CuLaSnSe3 (Cmcm) by ML-r²SCAN+rVV10 and r²SCAN -> total infrared absorption intensity 1985 km/mol